crystal  method  remark  result
As26Ge31Si17Te20S6 glass  ML-r2SCAN+D3  a learned potential made the glass  estimated band gap E_g excluding band-tail states 1.21 eV
21.6Al2O3-39.2MgO-13.5Ta2O5-25.7SiO2 glass (mol%)  ML-r²SCAN  a learned potential made the glass  estimated band gap including tail states 4.06 eV